Surrogate-model predictions

tetragonal Ti2N(110)/orthorhombic Pd3Te2(010) by estimated r²SCAN+rVV10 → interface separation energy 3.6 J m⁻²
cubic Fe4N(100)/trigonal BaMg2As2(0001) by estimated r²SCAN+rVV10 (remark: this method failed a lab check: work of separation) → interface separation energy 1.91 J m⁻²
hexagonal YGa2(10-11)/cubic LaRh2(100) by estimated r²SCAN+rVV10 → interface separation energy 2.74 J m⁻²
P63/mmc Ti(0001) on Cmce Ta3I7(001) by estimated r²SCAN+rVV10 (remark: this method failed a lab check: work of separation) → interface separation energy 0.87 J m⁻²
fcc Cu(100)/trigonal IrGe4(0001) by estimated r²SCAN+rVV10 → interface separation energy 2.59 J m⁻²
monoclinic CuAl(001)/tetragonal BaNb7O9(001) by estimated r²SCAN+rVV10 → interface separation energy 1.43 J m⁻²
fcc Cu(111)/Mn5Si3-type Y5Si3(10-10) by estimated r²SCAN+rVV10 → interface separation energy 2.91 J m⁻²
cubic BaZrO3(110)/cubic HfO2(110) by estimated r²SCAN+rVV10 → interface separation energy 2.46 J m⁻²
Pm-3m ScPd3(110) on I4/mmm Mn2Au(103) by estimated r²SCAN+rVV10 → interface separation energy 3.05 J m⁻²
rhombohedral RbDyO2(0001)/hexagonal MoTe2(0001) by estimated r²SCAN+rVV10 → interface separation energy 0.28 J m⁻²
TiN(001) on Sn-ended Ti2SnC(0001) (211 MAX structure) by estimated r²SCAN+rVV10 (remark: this method has passed no lab check, and failed one on pairs that react) → work of interfacial separation per unit area 1.52 J m⁻²
orthorhombic SrSn(010)/corundum-type Mg4Nb2O9(0001) by estimated r²SCAN+rVV10 (remark: this method failed a lab check: work of separation) → interface separation energy 1.23 J m⁻²
R-3m Sr2NI(11-20) on Pnma Ca2Ge(001) by estimated r²SCAN+rVV10 → interface separation energy 0.82 J m⁻²
rock-salt ThP(100)/tetragonal NbAs(001) by estimated r²SCAN+rVV10 → interface separation energy 2.83 J m⁻²
fcc Cu(110)/orthorhombic antiperovskite Sr3SiO(100) by estimated r²SCAN+rVV10 (remark: this method failed a lab check: work of separation) → interface separation energy 1.52 J m⁻²
fcc Au(100)/cubic ScNiSb(100) by estimated r²SCAN+rVV10 (remark: this method failed a lab check: work of separation) → interface separation energy 2.26 J m⁻²
cubic CaF2(111)/α-BiTaO4(110) by estimated r²SCAN+rVV10 → interface separation energy 0.73 J m⁻²
pyroxene-type BiGaO3(100)/monoclinic ScNbO4(010) by estimated r²SCAN+rVV10 → interface separation energy 1.42 J m⁻²
Fm-3m ScSb(100) on P21/c NdSe2(100) by estimated r²SCAN+rVV10 (remark: this method failed a lab check: work of separation) → interface separation energy 1.18 J m⁻²
Fm-3m RbF(100) on P-3m1 Pr2O2S(01-11) by estimated r²SCAN+rVV10 → interface separation energy 0.51 J m⁻²
Fm-3m ZrC(100) on P41212 Ti5Si4(101) by estimated r²SCAN+rVV10 → interface separation energy 2.56 J m⁻²
rutile-structured MgF2(100)/Sr(001) interface by estimated r²SCAN+rVV10 (remark: this method failed a lab check: a work of adhesion's change between two substrates) → work of interfacial separation per unit area 0.41 J m⁻²
tetragonal ScPO4(110)/cubic PbS(100) by estimated r²SCAN+rVV10 → interface separation energy 0.41 J m⁻²
Ta-ended TaN(10−11) (tungsten carbide type)/NiAl(110) interface by estimated r²SCAN+rVV10 (remark: this method has passed no lab check, and failed one on pairs that react) → work of interfacial separation per unit area 3.65 J m⁻²